Machine-learning estimates, not calculations

Calculations on a C atom occupying an O site paired with P on the O site in β-Ga2O3 (C2/m) with estimated HSE06 yield a binding energy (Fermi level at mid-gap) of 1.79 eV. Calculations on Ge at a C site beside As replacing a Si atom in 4H-SiC with ML-estimated HSE06 yield a binding energy with the Fermi level at the conduction band's bottom of 0.26 eV. With ML-HSE06, we obtain for a single Ca atom replacing Si paired with interstitial O at nearest-neighbour distance in low quartz (SiO2) a charge-neutral pair binding energy of 2.58 eV. Calculations on Y on Hf's site next to interstitial Li in monoclinic HfO2 with surrogate HSE06 yield a stabilization energy of the pair in Y_Hf(0) + Li_i(+1) → Y_Hf–Li_i(+1) of 0.13 eV. With ML-HSE06, we obtain for the 1NN complex of Mn substituting for Al with Li occupying one Al site in wurtzite AlN a binding energy for all-neutral constituents of 1.6 eV. Calculations on the first-neighbour pair formed by the Mn-on-In substitution and the Sn_In substitutional defect in bixbyite In2O3 with estimated HSE06 yield a binding energy of the pair in charge state +1 of 0.02 eV. With estimated HSE06, we obtain for O on the F site next to a Cu interstitial in CaF2 (Fm-3m) a binding energy for E_F pinned at mid-gap of 1.38 eV. With ML-r2SCAN, we obtain for Lu in interstitial configuration, q = +1 in HfZrO4 (Pc) (ordered ferroelectric) an activation energy for migration of 1.97 eV. Calculations on interstitial Cu, q = 0 in ZrO2 (P21/c) (monoclinic) with ML-estimated r2SCAN yield a migration barrier of 1.77 eV. With ML-predicted HSE06, we obtain for the Mg_Si-C_i pair in silicon a fixed-charge binding energy (q = +1) of 2.03 eV. With ML-r2SCAN, we obtain for the C interstitial in charge state -2 in germanium an activation energy for migration of 0.58 eV. Calculations on I on N's site next to Re on Ga's site in wurtzite GaN with ML-estimated HSE06 yield a fixed-charge binding energy (q = 0) of 1.62 eV. Calculations on the nearest-neighbour pair of the F-on-O substitution and Br substituting for O in rhombohedral LaAlO3 with ML-HSE06 (remark: shallow levels aren't counted) yield a +2/0 level relative to the VBM of 5.24 eV. Calculations on Mg substituting for Hf adjacent to the I-on-O substitution in HfSiO4 (I41/amd) with surrogate HSE06 yield a binding energy for I_O(+1) + Mg_Hf(0) → I_O–Mg_Hf(+1) of 3.1 eV. With ML-HSE06, we obtain for the Nb_B-Ti_B pair in zinc-blende BAs (remark: shallow levels aren't counted) a transition level below conduction band (+2/+1) of 1.3 eV. With ML-HSE06, we obtain for the 1NN complex of a single Ca atom replacing Si with a vacancy on the Si sublattice in β-Si3N4 a binding energy of the +1 complex of 3.4 eV. Calculations on the Te_As-W_Ga pair in zinc-blende GaAs with ML-HSE06 yield a binding energy (positive if they attract) (Te_As(+1) + W_Ga(0) → Te_As–W_Ga(+1)) of 0.31 eV. With surrogate HSE06, we obtain for interstitial O in the -2 charge state in SiGe (F-43m) (ordered zinc-blende) a long-range migration barrier of 1.72 eV. With ML-estimated HSE06, we obtain for the N_i-Ni_i pair in zinc-blende CdTe (F-43m) (remark: shallow levels aren't counted) a 0/-1 level, VBM-referenced of 0.86 eV. Calculations on a complex of substitutional germanium on the boron sublattice and a manganese atom occupying a boron site in hexagonal BN with estimated HSE06 yield a fixed-charge binding energy for Ge_B(+1) + Mn_B(0) → Ge_B–Mn_B(+1) of 0.41 eV. Calculations on the nearest-neighbour pair of the Ni interstitial and a single O vacancy in hexagonal La2O3 with ML-HSE06 yield a pair binding energy at total charge -3 of 0.95 eV. Calculations on Si substituting for Sn paired with In at a site normally held by Sn at nearest-neighbour distance in α-SnO (P4/nmm) with ML-estimated HSE06 (remark: shallow levels aren't counted) yield a transition level above valence band (0/-1) of 0.07 eV. Calculations on substitutional F on the O site next to Mg substituting for Sn in rutile SnO2 (P42/mnm) with ML-estimated HSE06 (remark: shallow levels aren't counted) yield a +1/0 transition level relative to the CBM (downward) of 2.21 eV. With ML-HSE06, we obtain for the nearest-neighbour configuration of substitutional Fe on the W site and the Se vacancy in 2H-WSe2 (P63/mmc) (remark: shallow levels aren't counted) a 0/-1 level relative to the VBM of 0.95 eV. Calculations on Hf substituting for Si next to a Ni_i interstitial in sinoite (Si2N2O) with ML-estimated HSE06 yield a binding energy with pair and constituents neutral of 0.5 eV. Calculations on substitutional P on the O site immediately neighbouring Mg on the In sublattice in crystalline InGaZnO4, with Ga and Zn ordered in rows with estimated HSE06 yield a binding energy at E_F = the conduction band's bottom of -0.55 eV. Calculations on Ca on the Al site paired with a Be_i interstitial in alpha-Al2O3 (R-3c) with surrogate HSE06 (remark: shallow levels aren't counted) yield a thermodynamic +2/+1 level above the valence band of 0.28 eV. With estimated r2SCAN, we obtain for the I interstitial with charge +1 in zinc-blende ZnTe a migration barrier of 0.8 eV.